Task: estimate the ML-r²SCAN result for a dilute Ti solute in Cu (space group Fm-3m).
Answer: solution enthalpy referenced to the pure solute element 0.26 eV

Q: What does ML-PBEsol give for the BaCa11 (0001) surface (space group No. 191)?
A: The work function is 2.88 eV.

Task: estimate the ML-r²SCAN with HSE06's shift result for Ge0.28Te0.11S0.61 glass (remark: a learned potential made the glass; this method failed a lab check).
Answer: estimated Tauc optical gap 1.82 eV

Q: What does ML-r²SCAN with hybrid band edges give for amorphous Hf0.8Al0.2O1.9 on Si3Ge (remark: a learned potential made the glass; this method failed a lab check)?
A: The CBO (Hf0.8Al0.2O1.9 relative to Si3Ge) is 1.89 eV.

Q: What does ML-r²SCAN give for CrAsPS5 (space group P21/c)?
A: The ion-clamped dielectric constant is 6.95.

Q: What does ML-r²SCAN+rVV10 give for the GdAu2 (0001) surface (space group No. 191)?
A: The work function is 3.84 eV.

Task: estimate the ML-r²SCAN+rVV10 result for As0.19Sb0.49S0.32 glass (remark: a learned potential made the glass).
Answer: density ρ 4.94 g/cc

Q: What does ML-r²SCAN give for C7H6N4Zn (space group No. 15)?
A: The CBM effective mass is 4.9 m_e.

Q: What does ML-r²SCAN+rVV10 with HSE06 band edges give for LiPd(10-10) [P-6m2]/Sb2Se3(100) [Pnma] (remark: this method failed a lab check)?
A: The n-type Schottky barrier is 0.54 eV.

Task: estimate the ML-r²SCAN+rVV10 result for SrPd(CN)4 (space group No. 164).
Answer: effective mass of a hole (m*_h) 3.08 m_e

Q: What does ML-r²SCAN+rVV10 give for RbNpS3 (space group Pm-3m)?
A: The estimated E_gap is 0.00 eV.

Q: What does ML-r²SCAN+rVV10 give for the VTe2/1L-BiOBr junction?
A: The energy per unit area to separate the interface into unrelaxed slabs is 0.23 J/m².

Task: estimate the ML-r²SCAN result for Sr3La2Ga5Sn3Au8 (space group No. 25).
Answer: K_0 73 GPa

Task: estimate the ML-r²SCAN result for Y3Sc3In6Ge4 (space group Cmm2).
Answer: Drude plasma frequency 3.01 eV

Task: estimate the ML-r²SCAN result for Ba3Dy2Ag2O5Te2 (space group No. 63).
Answer: K_0 71 GPa

Q: What does ML-r²SCAN give for NiTi3S6 (space group R3m)?
A: The modulus of elasticity in shear is 45.1 GPa.

Q: What does ML-r²SCAN give for BaMg2N2 (space group No. 164) (at 300 K)?
A: The isotope-pure lattice thermal conductivity (LTC) is 6.7 W m⁻¹ K⁻¹.

Task: estimate the ML-r²SCAN+rVV10 result for Re(0001) on a rutile-type SiO2(110) substrate (remark: this method failed a lab check).
Answer: work of interfacial separation per unit area 1.27 J/m²

Task: estimate the ML-r²SCAN with HSE06 band edges result for antisite Sr on the Sc sublattice in SrCaSc4O8 (space group No. 4) (remark: further charges may be stable).
Answer: trap level E_t − E_v (-/0) 0.89 eV

Q: What does ML-r²SCAN give for Mg3CdO4 (space group I4/mmm)?
A: The effective mass of a hole (m*_h) is 0.83 m_e.

Task: estimate the ML-r²SCAN+U result for Cu2NiSnO4 (space group No. 10).
Answer: effective mass of a hole (m*_h) 2.34 m_e

Q: What does ML-HSE06 give for C6H6NO6PNi (space group P21/m)?
A: The estimated E_gap is 3.75 eV.

Q: What does ML-r²SCAN give for Ta0.81Ti0.19O2.41 glass (remark: a learned potential made the glass)?
A: The zero-frequency dielectric constant is 20.7.

Task: estimate the ML-r²SCAN result for a film of Hf3W on amorphous ZrO2 (remark: a learned potential made the glass).
Answer: work per unit area to separate the interface without relaxation 4.31 J/m²